According to ML-HSE06 + spin-orbit coupling, gallium arsenide/Zn₀.₈₁₂₅Cd₀.₁₈₇₅S₀.₈₇₅Se₀.₁₂₅ on In₀.₅Al₀.₅P(001) (remark: this method failed a lab check) has a band offset VBM(GaAs) − VBM(Zn₀.₈₁₂₅Cd₀.₁₈₇₅S₀.₈₇₅Se₀.₁₂₅) of 1.28 eV. According to ML-HSE06 + spin-orbit coupling, Zn0.3125Mg0.6875S/Al0.125Ga0.875As0.8125Sb0.1875 on ZnS(110) (remark: this method failed a lab check) has a band offset VBM(Zn₀.₃₁₂₅Mg₀.₆₈₇₅S) − VBM(Al₀.₁₂₅Ga₀.₈₇₅As₀.₈₁₂₅Sb₀.₁₈₇₅) of -2.49 eV. At the ML-HSE06 + spin-orbit coupling level, gallium nitride/In₀.₂₅Al₀.₅₆₂₅Ga₀.₁₈₇₅N on Al₀.₆₈₇₅Ga₀.₃₁₂₅N(0001) (remark: this method failed a lab check) shows a band offset VBM(GaN) − VBM(In₀.₂₅Al₀.₅₆₂₅Ga₀.₁₈₇₅N) of 0.07 eV. At the ML-HSE06 + spin-orbit coupling level, InGaAs (In fraction 0.1875)/AlGaAs (Al fraction 0.8125) on GaAs(001) (remark: this method failed a lab check) shows a band offset VBM(In₀.₁₈₇₅Ga₀.₈₁₂₅As) − VBM(Al₀.₈₁₂₅Ga₀.₁₈₇₅As) of 0.55 eV. According to ML-HSE06 + spin-orbit coupling, Si0.84375Ge0.125Sn0.03125/Ge on Si0.65625Ge0.34375(110) (remark: this method failed a lab check) has a band offset VBM(Si₀.₈₄₃₇₅Ge₀.₁₂₅Sn₀.₀₃₁₂₅) − VBM(Ge) of -0.77 eV. According to ML-HSE06 + spin-orbit coupling, ZnS0.625Te0.375/In0.5Al0.4375Ga0.0625P on Ge(110) (remark: this method failed a lab check) has a band offset VBM(ZnS₀.₆₂₅Te₀.₃₇₅) − VBM(In₀.₅Al₀.₄₃₇₅Ga₀.₀₆₂₅P) of 0.15 eV. At the ML-HSE06 + spin-orbit coupling level, HgMgS (Hg fraction 0.1875)/Al₀.₃₁₂₅Ga₀.₆₈₇₅As₀.₉₃₇₅Sb₀.₀₆₂₅ on GaAs(001) (remark: this method failed a lab check) shows a band offset VBM(Hg₀.₁₈₇₅Mg₀.₈₁₂₅S) − VBM(Al₀.₃₁₂₅Ga₀.₆₈₇₅As₀.₉₃₇₅Sb₀.₀₆₂₅) of -1.91 eV. At the ML-HSE06 + spin-orbit coupling level, InGaAs (In fraction 0.875)/Al₀.₂₅Ga₀.₇₅As₀.₇₅Sb₀.₂₅ on GaAs(110) (remark: this method failed a lab check) shows a band offset VBM(In₀.₈₇₅Ga₀.₁₂₅As) − VBM(Al₀.₂₅Ga₀.₇₅As₀.₇₅Sb₀.₂₅) of 0.09 eV.